To the reader: each result here is what a machine-learned model estimates the named functional would give, not a calculation or measurement. Some random noise has been added.

The estimated HSE06 functional places the complex binding energy (sum of the two neutral formation energies minus that of the neutral pair) for the 1NN complex of substitutional P on the O site with a single Al vacancy in LaAlO3 (R-3c) at about 5.0 eV.
For the nearest-neighbour configuration of the Mn_Hf substitutional defect and W on the Hf sublattice in monoclinic HfO2 (remark: all defects neutral), we find the estimated HSE06 defect-defect binding energy to be 1.46 eV.
Result for La2O3 containing substitutional F on the O site and a single Pt atom replacing La as nearest neighbours, estimated HSE06 level, pair binding energy (energy of the isolated neutral defects minus that of the neutral pair): 1.4 eV.
For the pair dissociation energy (energy needed to split the neutral pair into isolated neutral defects) for a pair of adjacent defects in SrTiO3 comprising Au at an interstitial site and the Ni-on-Ti substitution, the estimated HSE06 value is 1.8 eV.
Density functional theory with estimated HSE06 puts the neutral-pair binding energy (positive when the pair is more stable than its separate neutral parts) for Na occupying one C site next to an interstitial Cl atom in C (Fd-3m) at 6.7 eV.
For the N interstitial adjacent to Co at an interstitial site in SnO, the neutral-pair binding energy at the estimated HSE06 level of theory is 1.49 eV.
Method: estimated HSE06; property: defect-pair binding energy; structure: a complex of an added Cu atom on top of the layer and a single Bi atom replacing Se at nearest-neighbour separation in monolayer WSe2 (remark: all defects neutral); value: 1.58 eV.
For the nearest-neighbour pair of Pt at a site normally held by C and a substitutional Cr atom in diamond, estimated HSE06 gives the neutral-pair binding energy as about 2.0 eV.
If estimated HSE06 is used for the nearest-neighbour configuration of a single Pd interstitial and Co occupying one Si site in Si2N2O, the resulting pair binding energy (energy of the isolated neutral defects minus that of the neutral pair) is 5.0 eV.
Result for a complex of Cr substituting for Ga and an extra Cr atom between lattice sites at nearest-neighbour separation in wurtzite GaN, estimated HSE06 level, pairing energy (isolated neutral defects minus neutral pair, positive if bound): 2.08 eV.
Modelling one Li atom in place of a host W atom and interstitial Ru side by side in WSe2 (P63/mmc) (remark: all defects neutral) with estimated HSE06, one finds that the defect-defect binding energy is 3.47 eV.
Within the estimated HSE06 approximation, the defect binding energy (pair and separate parts all uncharged, positive means bound) for La at a site normally held by W paired with Co at a site normally held by W at nearest-neighbour distance in bulk 2H-WSe2 takes the value 1.1 eV.
Modelling a defect pair in β-Ga2O3 with Hf at an interstitial site next to interstitial Ni with estimated HSE06, one finds that the association energy (energy released on pairing, with all species neutral) is -0.9 eV.
When a pair of adjacent defects in bulk 2H-MoS2 comprising the Ta interstitial and Co occupying one Mo site is treated with estimated HSE06, the neutral-state binding energy is 4.4 eV.
Within the estimated HSE06 approximation, the defect-pair binding energy for Sb at a site normally held by S immediately neighbouring the S monovacancy in bulk 2H-MoS2 (remark: all defects neutral) takes the value 1.06 eV.
